Rough figures, taken from calculations and perturbed at random

HfO2 in Pca21, Ta on the Hf sublattice and substitutional Sc on the Hf site side by side | approximate HSE06 (remark: some electrons of Sc_Hf–Ta_Hf(-8) may be the host's own; Sc_Hf–Ta_Hf(-8) may not be converged; some electrons of Ta_Hf(-5) may be the host's own; Ta_Hf(-5) may not be converged) | binding energy evaluated at the conduction band's bottom -0.25 eV